| Formula | Space group | System | Method | Remark | Result |
|---|---|---|---|---|---|
| BP (001) covered by AuCu₃ | - | - | ML-r2SCAN meta-GGA | - | interfacial energy 1.18 J m-2 |
| AgHg2AlS4 | I-42m | La on Hg's site, in the growth that favours it most | ML-r2SCAN with HSE06 band edges | further charges may be stable | defect formation energy at mid-gap 0.72 eV |
| Sr₀.₅Ca₀.₅TiO₃–KNb₀.₂₅Sb₀.₇₅O₃ heterointerface, pseudomorphic on SrTiO₃(001) | - | - | an ML model of a dielectric-dependent hybrid with spin–orbit coupling | this method failed a lab check | valence band offset of Sr₀.₅Ca₀.₅TiO₃ with respect to KNb₀.₂₅Sb₀.₇₅O₃ 0.83 eV |
| Ag2CdSnTe4 | I-42m | - | ML-r2SCAN meta-GGA | - | bulk modulus K 41.2 GPa |
| La2RhPd | C2/m | (11-1) surface | an ML model of the study of adsorption in HSE06 (starting from r2SCAN's structures) | - | oxygen adsorption energy calculated with the HSE06 hybrid functional -1.92 eV |
| AlS₉SbY₄ | P4₂2₁2 | V_Al | ML-HSE06 hybrid DFT | further charges may be stable | (0/−1) acceptor level above the valence band 0.75 eV |
| Pm-3m CsBr(110) on C2/m BaBiO3(10-1) | - | - | ML-r2SCAN+rVV10 with HSE06 band edges | - | valence band offset of CsBr with respect to BaBiO₃ -2.16 eV |
| Ba₃Cd₂O₁₁SrTa₂ | Pc | - | ML-HSE06 hybrid DFT | - | estimated E_g 4.91 eV |
| CaPd₈Sr₃ | P-43m | - | ML-r2SCAN meta-GGA | - | plasma energy ħω_p 2.83 eV |
| Cd₂SSe | I4₁/amd | V_Cd⁰, Cd-rich | ML-r2SCAN meta-GGA | - | E_form 2.77 eV |
| Ag₄Cd₃KN₁₂O₃Ru₄ | P4/nmm | - | ML-r2SCAN meta-GGA | - | bulk modulus K 87 GPa |
| K₃Li₃OSe₂ | P-1 | - | ML-r2SCAN+rVV10 | - | formation energy -1.47 eV per atom |
| hexagonal KSnAs (10-10) on hexagonal WSe₂ (0001) | - | - | ML-r2SCAN+rVV10 with HSE06 band edges | - | valence band offset of KSnAs with respect to WSe₂ 1.35 eV |
| hexagonal Mg₃BN₃ (10-10)/cubic ScNiBi (110) interface | - | - | ML-r2SCAN+rVV10 | this method failed a lab check | ideal work of separation 1.33 J m-2 |
| BaCu₂Rh₃ | P6/mmm | - | ML-DFT (PBEsol) | - | formation energy -0.03 eV per atom |
| In₆O₁₂Te | R-3 | Hᵢ | ML-HSE06 hybrid DFT | further charges may be stable | (+1/0) donor level above the valence band 2.88 eV |